Estimates for ideal, clean interfaces

Calculations on an I-42m Cu2ZnGeS4 (001)/F-43m GaP (110) stack with estimated r2SCAN+rVV10 yield a work of separation of 0.58 J m-2.

With estimated r2SCAN+rVV10, we obtain for a Fm-3m Au (100)/I4/mmm La2BiO2 (101) stack a work of separation of 1.53 J m-2.

Calculations on a Pnma BaI2 (100)/R-3 MnTiO3 (01-12) stack with estimated r2SCAN+rVV10 yield a work of separation of 0.5 J m-2.

Calculations on a Pm-3m Ti3AlC (100)/I-42d ZnGeAs2 (110) stack with estimated r2SCAN+rVV10 (remark: this method failed a lab check: work of separation) yield a work of separation of 2.22 J m-2.

With estimated r2SCAN+rVV10, we obtain for a P4mm BaTiO3 (110)/Pnma SrY2O4 (001) stack a work of separation of 1.78 J m-2.

Calculations on a Fm-3m TbTe (100)/R-3m Cs2O (0001) stack with estimated r2SCAN+rVV10 (remark: this method failed a lab check: work of separation) yield a work of separation of 0.32 J m-2.

With estimated r2SCAN+rVV10, we obtain for I-42d CuAlTe2(001) on F-43m CdS(110) a work of separation of 0.46 J m-2.

With estimated r2SCAN+rVV10, we obtain for a Pm-3m Cu3Au (100)/F-43m BN (110) stack (remark: this method failed a lab check: work of separation) a work of separation of 1.51 J m-2.

Calculations on a Cmcm BaPd (111)/Fm-3m Al (100) stack with estimated r2SCAN+rVV10 yield a work of separation of 2.01 J m-2.

Calculations on a Pm-3m LaMg (100)/Im-3m W (111) stack with estimated r2SCAN+rVV10 yield a work of separation of 3.23 J m-2.

Calculations on R-3m CaCN2(01-12) on F-43m TiPtGe(110) with estimated r2SCAN+rVV10 yield a work of separation of 1.17 J m-2.

With estimated r2SCAN+rVV10, we obtain for an Im-3m Nb (100)/Cmcm HfGe2 (010) stack a work of separation of 3.73 J m-2.

With estimated r2SCAN+rVV10, we obtain for a Fd-3m ScNi2 (100)/Fm-3m Ir (110) stack a work of separation of 5.13 J m-2.

Calculations on I4/mcm CoSn2(110) on Immm Na2PtO2(011) with estimated r2SCAN+rVV10 (remark: this method failed a lab check: work of separation) yield a work of separation of 0.72 J m-2.

Calculations on a Cmce CoGe2 (110)/F-43m CdS (100) stack with estimated r2SCAN+rVV10 (remark: this method failed a lab check: work of separation) yield a work of separation of 1.94 J m-2.

With estimated r2SCAN+rVV10, we obtain for a Tl (0001)/Al-terminated LiAlO2 (101) stack (remark: this method failed a lab check: a work of adhesion's change between two substrates) a work of separation of 0.67 J m-2.

Calculations on a R-3m CuInO2 (01-12)/P63cm YInO3 (10-10) stack with estimated r2SCAN+rVV10 yield a work of separation of 1.16 J m-2.

Calculations on a Cmcm LaRh (111)/P3221 SiO2 (10-11) stack with estimated r2SCAN+rVV10 (remark: this method failed a lab check: work of separation) yield a work of separation of 2.84 J m-2.

With estimated r2SCAN+rVV10, we obtain for a Fm-3m TiC (100)/Pnnm RuSb2 (101) stack (remark: this method failed a lab check: work of separation) a work of separation of 1.76 J m-2.

With estimated r2SCAN+rVV10, we obtain for an I4/mmm TiAl3 (001)/R-3m PtCoO2 (0001) stack a work of separation of 6.58 J m-2.

With estimated r2SCAN+rVV10, we obtain for a P-3m1 Li2CeP2 (10-11)/P21/m V2O5 (001) stack a work of separation of 0.94 J m-2.

Calculations on Pnma IrGe(001) on Fm-3m MgO(100) with estimated r2SCAN+rVV10 (remark: this method failed a lab check: work of separation) yield a work of separation of 0.91 J m-2.

Calculations on P4/mbm Mo3B2(110) on Pm-3n V3Sb(110) with estimated r2SCAN+rVV10 yield a work of separation of 6.44 J m-2.

Calculations on a P4/mmm PdHg (101)/P42/n Ag4SiO4 (101) stack with estimated r2SCAN+rVV10 (remark: this method failed a lab check: work of separation) yield a work of separation of 1.41 J m-2.

With estimated r2SCAN+rVV10, we obtain for a R32 Ni3S2 (10-11)/P-1 Nb2Se9 (001) stack (remark: this method failed a lab check: work of separation) a work of separation of 0.79 J m-2.

Calculations on a P4/mmm PdHg (110)/P63/mmc Dy (0001) stack with estimated r2SCAN+rVV10 yield a work of separation of 2.76 J m-2.

Calculations on a Pm-3m ScPd3 (111)/P63/mmc Hf3Al3C5 (0001) stack with estimated r2SCAN+rVV10 yield a work of separation of 3.63 J m-2.

With estimated r2SCAN+rVV10, we obtain for a Pb (111)/PtSi (111) stack (remark: this method has passed no lab check, and failed one on pairs that react) a work of separation of 1.46 J m-2.

With estimated r2SCAN+rVV10, we obtain for a Ga (010)/V-terminated V2AlC (0001) stack (remark: this method has passed no lab check, and failed one on pairs that react) a work of separation of 3.62 J m-2.

Calculations on a P-62m TaN (10-10)/Pmc21 InGaN2 (100) [wurtzite (11-20)] stack with estimated r2SCAN+rVV10 (remark: this method failed a lab check: work of separation) yield a work of separation of 2.92 J m-2.

Calculations on a Fm-3m Th (100)/Fm-3m LiBr (100) stack with estimated r2SCAN+rVV10 (remark: this method failed a lab check: work of separation) yield a work of separation of 0.46 J m-2.

With estimated r2SCAN+rVV10, we obtain for a Fm-3m Pd (111)/R-3 SbI3 (0001) stack (remark: this method failed a lab check: work of separation) a work of separation of 1.04 J m-2.